Estimated by a model fitted to DFT

zinc-blende InP (F-43m), As on In's site next to Ga on P's site / ML-estimated HSE06 (remark: shallow levels aren't counted) / (2+/+) CTL above the VBM 0.25 eV
ZrHfO₄ (Pc), Li interstitial defect adjacent to Si at the Hf position (Liᵢ–Si_Hf), an ordered alloy / ML-predicted HSE06 (remark: shallow levels aren't counted) / (+/-) CTL above the VBM 4.77 eV
ferroelectric orthorhombic HfO₂, O interstitial adjacent to a Be interstitial defect (Oᵢ–Beᵢ) / surrogate HSE06 (remark: shallow levels aren't counted) / (2+/0) CTL above the VBM 1.8 eV
4H-SiC (P6₃mc), C vacancy adjacent to Sn at the Si position (V_C–Sn_Si) / estimated HSE06 (remark: shallow levels aren't counted) / (2+/+) CTL above the VBM 1.46 eV